Estimates, from a fitted model

For each compound: ML-estimated band gap [electronvolts]; ML-estimated high-frequency dielectric constant; ML-estimated Debye temperature [K]
LaPrBN3: 2.6 6.5 390
GaZnAsO: 1.6 7.6 340
Rb2Na0.8Cs0.2SmCl6: 6.3 2.60 190
Cs2TeBr4O2: 2.5 2.95 110
LuTe0.6Mo0.4ClO4: 3.2 3.51 280
Os2Mn2O7 (space group No. 227): 0.60 9.6 450
RbYb3Fe3BiS11: 0.77 7.8 240
LiNbTeO6: 3.4 4.46 500
Bi13MnAs3Se16: 0.40 20.4 160
CsTi2BiO6: 3.2 4.97 340
Li0.08K0.92AsSe2: 1.8 5.9 160
SrIn2Nb4S14: 1.3 8.3 260
Pb2Se1.36S0.64: 0.26 20.3 170
BaAg2P2S6: 2.9 5.5 210
ScBi3Se6: 0.48 15.9 190
SbP3S4F6 (space group Pbcm): 3.4 3.47 190
GeOs2Cl10: 1.6 4.20 150
MgAl2Se4: 3.5 5.3 270
La4CuSb2S10: 1.7 7.5 270
Ba3Sn1.39Bi1.61Se8 (space group Pnma): 1.2 8.7 190
Zr0.54Ti0.46S3: 1.4 8.1 320
In4Ca3O9: 3.8 3.86 430
CrMgSeO6: 2.1 4.12 550
Sr3V2S4O16: 2.7 2.93 380